Learned estimates of DFT results for possibly hypothetical materials (not first-principles results).

1. Na2Mn3AgO12 (P21/c): ML-r²SCAN hole eff. mass 9.7 m0
2. 1L-ZrNCl contacted by Ti3C2Cl2: ML-r²SCAN+rVV10 with HSE06 band edges (remark: this method failed a lab check) n-type Schottky barrier height 0.25 eV
3. Ba6La2Lu4O15 (P2/c): ML-r²SCAN electron effective mass 0.84 m0
4. Sc3AsSe (P4/nmm): ML-GGA-PBEsol rigidity modulus 53 GPa